- monoclinic Al2 As2 Ni8 Zn1 [C2/m]: ML-r2SCAN reflectivity for light of wavelength 650 nm 60.3 %
- tetragonal Ir4 Sr1 Zn8 [I4/mmm]: ML-r2SCAN reflectivity for light of wavelength 650 nm 55.7 %
- hexagonal Al1 C1 O2 Ti4 [P63/mmc]: ML-r2SCAN reflectivity for light of wavelength 650 nm 57.3 %
- hexagonal C2 Ga1 Mo4 Si1 [P-6m2]: ML-r2SCAN reflectivity for light of wavelength 650 nm 57.5 %
- monoclinic As1 Hf2 Pt1 [P21/m]: ML-r2SCAN reflectivity for light of wavelength 650 nm 45.2 %
- hexagonal Bi1 Mn1 Re3 Sc3 [P-6m2]: ML-r2SCAN reflectivity for light of wavelength 650 nm 54.1 %
- orthorhombic Mo1 Ni35 Si7 V1 Zn14 [Pbam]: ML-r2SCAN reflectivity for light of wavelength 650 nm 63.6 %
- hexagonal Al2 Ca3 Tl3 [P63/mcm]: ML-r2SCAN reflectivity for light of wavelength 650 nm 64.3 %
- hexagonal Ag2 Au6 Ca1 [P6/mmm]: ML-r2SCAN reflectivity for light of wavelength 650 nm 70.5 %
- tetragonal Co10 Mg11 Ru6 Ti6 Zn3 [P4/mmm]: ML-r2SCAN reflectivity for light of wavelength 650 nm 56.3 %
- rhombohedral Nb1 Se1 V1 [R-3m]: ML-r2SCAN+rVV10 reflectivity for light of wavelength 650 nm 49.8 %
- Ba2Pd4AlGe3 [P-4m2]: ML-r2SCAN reflectivity for light of wavelength 650 nm 65.0 %
- tetragonal Ca1 Fe2 Zn2 [I4/mmm]: ML-r2SCAN reflectivity for light of wavelength 650 nm 59.5 %
- monoclinic Ca1 Fe1 Sb2 Si3 [P2/m]: ML-r2SCAN reflectivity for light of wavelength 650 nm 48.5 %
- trigonal In1 Pb5 [P3m1]: ML-r2SCAN reflectivity for light of wavelength 650 nm 78.7 %
- orthorhombic Ni5 Ti3 [Cmmm]: ML-r2SCAN reflectivity for light of wavelength 650 nm 51.8 %